{"formula": "amorphous Al28Sb16Se56", "xc": "ML-r2SCAN+rVV10", "remark": "a learned potential made the glass", "mass per unit volume [g/cm3]": 4.35}
{"formula": "a-Zn0.47In0.31Zr0.22O1.38", "xc": "ML-r2SCAN+rVV10", "remark": "a learned potential made the glass", "mass per unit volume [g/cm3]": 5.99}